# Values estimated by a neural network for possibly hypothetical materials (not simulated directly)

We ran ML-DFT (r2SCAN) on a (001) slab of Zr2Zn4AuF3 (P-42m, tetragonal) and found that its vacuum work function is 4.0 eV.

When the junction between SiGe (50% Ge) and Si0.5Ge0.40625Sn0.09375, (001) orientation, at the in-plane lattice constant of Si0.625Ge0.375 is calculated with ML-HSE06 + SOC (remark: this method failed a lab check), the CBO (Si0.5Ge0.40625Sn0.09375 relative to Si0.5Ge0.5) is 0.0 eV.

When Nb3N2Cl11 (Pca21) is calculated with ML-r2SCAN+U+rVV10, the formation energy per atom is -1.3 eV per atom.

We ran ML-DFT (r2SCAN) on KNa5(O2)3 (Amm2) and found that its high-frequency dielectric constant is 2.4.

We ran ML-r2SCAN+rVV10 on Na3Sc4Ti2Au3O12 (Pbcm, orthorhombic) and found that its B0 is 129 GPa.

When F_S in Ba2TiS4 (Pnma, orthorhombic) is calculated with ML-r2SCAN+rVV10 with HSE06 band edges (remark: further charges may be stable), the (+/0) donor level above the valence band is 2.4 eV.

When a-Ge0.58Zr0.42O2 is calculated with ML-r2SCAN+rVV10 (remark: a learned potential made the glass), the dens. is 4.6 g/cm³.

When a (100) slab of LiSn4S8 (F-43m, cubic) is calculated with ML-r2SCAN+D4, the surface energy γ is 0.3 J/m2.